Estimates, from a fitted model

# ML-estimated refractive index
As2O: 2.8